trigonal Al7Mg12Sr2 in P-3
functional: ML-r2SCAN
plasma frequency: 3.82 eV

KNbV2O8 in P1
functional: ML-r2SCAN
formation energy: -2.64 eV/atom

amorphous Si64C26O10 at 2.453 g/cm³
functional: ML-r2SCAN+rVV10
remark: a learned potential made the glass
formation energy: -0.17 eV/atom

Nd3AlS6 in Cmc21
functional: ML-r2SCAN
remark: without LO-TO splitting
highest zone-center phonon: 446 cm-1